Machine-learning estimates, not calculations

| crystal | functional | remark | result |
|---|---|---|---|
| ZrB₁₂(110) (Fm-3m) with a TmIn₃(110) (Pm-3m) overlayer | ML-r2SCAN+rVV10 | - | work of interfacial separation 2.59 J/m² |
| AgCd₂GaS₄(100) (Pmn2₁) with a Pt(111) (Fm-3m) overlayer | ML-r2SCAN+rVV10 | this method failed a lab check: work of separation | work of interfacial separation 1.55 J/m² |
| Ge(111) (Fd-3m) with a Tl(10-10) (P6₃/mmc) overlayer | ML-r2SCAN+rVV10 | this method failed a lab check: work of separation | work of interfacial separation 1.26 J/m² |
| Cs₂SnCl₆(111) (Fm-3m) with a HfW₂(100) (Fd-3m) overlayer | ML-r2SCAN+rVV10 | this method failed a lab check: work of separation | work of interfacial separation 1.73 J/m² |
| Tl(0001) on TiC(110) (rock salt structure) | ML-r2SCAN+rVV10 | this method has passed no lab check, and failed one on pairs that react | work of separation (WoS) 1.78 J/m² |
| Ti(10-10) (P6₃/mmc) with a Pd₂Ge(11-21) (P-62m) overlayer | ML-r2SCAN+rVV10 | - | work of interfacial separation 4.1 J/m² |
| CuAu(101)/α-cristobalite-structured SiO₂(111) stack | ML-r2SCAN+rVV10 | this method failed a lab check: a work of adhesion's change between two substrates | work of separation (WoS) 0.51 J/m² |
| Ru(10-11) (P6₃/mmc) with a La(100) (Fm-3m) overlayer | ML-r2SCAN+rVV10 | - | work of interfacial separation 3.87 J/m² |
| IrAs₃(110) (Im-3) with a W(110) (Im-3m) overlayer | ML-r2SCAN+rVV10 | this method failed a lab check: work of separation | work of interfacial separation 3.29 J/m² |
| F-43m AlSb(111)B on R-3c CaCO3(0001) | ML-r2SCAN+rVV10 | - | work of interfacial separation 0.74 J/m² |
| ThCl₄(101) (I4₁/amd) with a SmRh(111) (Pm-3m) overlayer | ML-r2SCAN+rVV10 | this method failed a lab check: work of separation | work of interfacial separation 1.16 J/m² |
| C2/m CuAl(10-1) on P4/mbm Nb3B2(100) | ML-r2SCAN+rVV10 | - | work of interfacial separation 3.76 J/m² |
| Fm-3m TiN(100) on I-42m Ag2ZnSnS4(001) | ML-r2SCAN+rVV10 | this method failed a lab check: work of separation | work of interfacial separation 0.73 J/m² |
| GaBO₃(10-11) (R-3c) with a HfRu(110) (Pm-3m) overlayer | ML-r2SCAN+rVV10 | this method failed a lab check: work of separation | work of interfacial separation 2.51 J/m² |
| P4/mmm FePt(101) on Cmcm LaRh(010) | ML-r2SCAN+rVV10 | - | work of interfacial separation 2.53 J/m² |
| P6/mmm LaGa2(10-12) on Fm-3m La(100) | ML-r2SCAN+rVV10 | - | work of interfacial separation 2.45 J/m² |
| Ag(001)/Ti-terminated Ti₂SnC(0001) stack | ML-r2SCAN+rVV10 | this method has passed no lab check, and failed one on pairs that react | work of separation (WoS) 3.38 J/m² |
| MgF₂(100) (P4₂/mnm) with a La₂Hf₂O₇(110) (Fd-3m) overlayer | ML-r2SCAN+rVV10 | - | work of interfacial separation 0.67 J/m² |
| AlGaN₂(010) (Pmc2₁) [wurtzite (10-10)] with a CoSn₂(110) (I4/mcm) overlayer | ML-r2SCAN+rVV10 | this method failed a lab check: work of separation | work of interfacial separation 1.41 J/m² |
| Zn₂V₂O₇(110) (C2/m) with a V₂AlC(0001) (P6₃/mmc) overlayer | ML-r2SCAN+rVV10 | this method failed a lab check: work of separation | work of interfacial separation 3.29 J/m² |
| Ba₂ZrO₄(001) (I4/mmm) with a LaB₆(111) (Pm-3m) overlayer | ML-r2SCAN+rVV10 | this method failed a lab check: work of separation | work of interfacial separation 0.79 J/m² |
| Pt₃Sn(111)/AlF₃(11−20) stack | ML-r2SCAN+rVV10 | this method failed a lab check: a work of adhesion's change between two substrates | work of separation (WoS) 0.33 J/m² |
| Ca(111)/Nb₂C(01−12) stack | ML-r2SCAN+rVV10 | this method has passed no lab check, and failed one on pairs that react | work of separation (WoS) 2.04 J/m² |
| TiSi(001) (Pnma) with a Ti(10-10) (P6₃/mmc) overlayer | ML-r2SCAN+rVV10 | - | work of interfacial separation 4.01 J/m² |
| Ag₂ZnSnS₄(001) (I-42m) with a HfSiS(001) (P4/nmm) overlayer | ML-r2SCAN+rVV10 | this method failed a lab check: work of separation | work of interfacial separation 0.41 J/m² |
| La(001)/Nb₂O₅(100) stack | ML-r2SCAN+rVV10 | this method failed a lab check: a work of adhesion's change between two substrates | work of separation (WoS) 2.56 J/m² |
| MoB(001) (I4₁/amd) with a Zr(10-10) (P6₃/mmc) overlayer | ML-r2SCAN+rVV10 | - | work of interfacial separation 4.58 J/m² |
| In(001) (I4/mmm) with a NbAs₂(001) (C2/m) overlayer | ML-r2SCAN+rVV10 | - | work of interfacial separation 1.85 J/m² |
| Ni₂Si(001) (Pnma) with a TiTe₂(0001) (P-3m1) overlayer | ML-r2SCAN+rVV10 | - | work of interfacial separation 1.17 J/m² |
| I4/mmm TiGa3(101) on I4/mmm TiAl3(101) | ML-r2SCAN+rVV10 | - | work of interfacial separation 4 J/m² |
| TiC(100) (Fm-3m) with an YMg(110) (Pm-3m) overlayer | ML-r2SCAN+rVV10 | - | work of interfacial separation 2.4 J/m² |
| MgAu(100) (Pm-3m) with a Hf₂S(10-12) (P6₃/mmc) overlayer | ML-r2SCAN+rVV10 | - | work of interfacial separation 3.25 J/m² |